Machine-learning estimates, not calculations

cubic CaF$_2$, zirconium replacing calcium complexed with the calcium vacancy | ML-predicted HSE06 hybrid DFT (remark: shallow levels aren't counted) | transition level above valence band (-1/-2) 8.48 eV
monoclinic HfO$_2$, carbon replacing hafnium complexed with tantalum replacing hafnium | estimated HSE06 hybrid DFT (remark: shallow levels aren't counted) | transition level above valence band (+2/+1) 0.54 eV
baddeleyite (ZrO$_2$), beryllium replacing zirconium complexed with gallium replacing zirconium | surrogate HSE06 hybrid DFT (remark: shallow levels aren't counted) | transition level above valence band (0/-1) 1.01 eV
2H-MoS2 (P63/mmc), Mg on Mo's site next to Nb on Mo's site | ML-estimated HSE06 hybrid DFT (remark: shallow levels aren't counted) | transition level above valence band (-1/-2) 0.75 eV
zinc-blende GaAs, fluorine replacing arsenic complexed with tellurium replacing arsenic | surrogate HSE06 hybrid DFT (remark: shallow levels aren't counted) | transition level above valence band (+3/+1) 0.29 eV
monoclinic ordered Hf$_{0.5}$Zr$_{0.5}$O$_2$ (Pc), aluminum replacing hafnium complexed with rhenium replacing hafnium, alloy in an ordered configuration | estimated HSE06 hybrid DFT (remark: shallow levels aren't counted) | transition level above valence band (-4/-5) 5.48 eV
wurtzite GaN (P63mc), Ca on Ga's site next to Sc on Ga's site | surrogate HSE06 hybrid DFT (remark: shallow levels aren't counted) | transition level above valence band (+1/0) 0.07 eV
corundum (Al$_2$O$_3$), arsenic replacing aluminum complexed with tantalum replacing aluminum | surrogate HSE06 hybrid DFT (remark: shallow levels aren't counted) | transition level above valence band (+2/+1) 4.57 eV
2H-WSe$_2$, tungsten vacancy complexed with interstitial chromium | estimated HSE06 hybrid DFT (remark: shallow levels aren't counted) | transition level above valence band (+1/0) 0.12 eV
rutile SnO2 (P42/mnm), Sc on Sn's site next to interstitial Ni | ML-HSE06 hybrid DFT (remark: shallow levels aren't counted) | transition level above valence band (+1/0) 2.48 eV
cubic BAs (F$\bar{4}$3m), silver replacing boron complexed with a boron interstitial | ML-predicted HSE06 hybrid DFT (remark: shallow levels aren't counted) | transition level above valence band (0/-1) 0.78 eV
4H-SiC, nitrogen replacing silicon complexed with titanium replacing silicon | ML-estimated HSE06 hybrid DFT (remark: shallow levels aren't counted) | transition level above valence band (+1/0) 1.83 eV